Estimates, from a fitted model

# ML-estimated melting point [K]; ML-estimated formation enthalpy [eV per atom]; ML-estimated highest phonon frequency [cm⁻¹]; ML-estimated thermal conductivity λ [W/(m K)]
Ga4ZnS7, 1434 -1.0 410 2.9
Bi$_{2}$TiO$_{5}$ (bismuth titanium oxide), 1336 -2.0 840 1.6
Ca2S, 1772 -1.6 240 27
K$_{0.15}$Cs$_{0.85}$Cl (potassium cesium chloride), 879 -2.3 140 0.64
Cs$_{9}$BiTe$_{6}$ (cesium bismuth telluride), 969 -1.1 140 0.43
H$_{0.08}$K$_{0.9595}$Na$_{0.0505}$O$_{2}$, 648 -1.0 1500 1.2
sulfur tetrabromide (SBr$_{4}$), 308 -0.13 410 1.0
tetragonal AlH$_{9}$C$_{3}$ (P4$_{2}$/n, No. 86), 313 -0.13 3300 4.0
Rb$_{2}$LiN (rubidium lithium nitride), 672 -0.06 640 1.7
Tb$_{3}$C$_{2}$S$_{3}$F$_{11}$, 796 -2.9 1300 1.5
GePSeI$_{3}$F$_{8}$, 426 -1.7 860 0.8
Y$_{2}$SeO$_{2}$, 2341 -3.6 440 8
F$_{2}$, 78.0 -0.22 1100 2.3
Rb$_{3}$InO$_{3}$ (rubidium indium oxide), 1093 -1.6 530 1.3
Al2Rh3O2, 1763 -1.6 560 24
Mn$_{3}$B (manganese boride), 1606 -0.26 590 10
K$_{6}$Te$_{6}$Se$_{2}$O$_{25}$, 986 -1.4 880 1.4
indium trichloride (InCl$_{3}$), 681 -1.4 310 1.7
Ir$_{3}$Mg$_{2}$Se$_{2}$ (iridium magnesium selenide), 1638 -0.57 320 6.3
BaLa$_{2}$Cl$_{8}$ (barium lanthanum chloride), 1071 -2.8 240 0.9
cobalt diboride (CoB$_{2}$), 1745 -0.19 890 40
tellurium(II) bromide (TeBr$_{2}$), 495 -0.32 220 1.0
Na$_{2}$Se$_{5}$ (sodium selenide), 575 -0.54 250 0.9
Dy$_{6}$HgO$_{10}$ (dysprosium mercury oxide), 2166 -3.5 640 2.6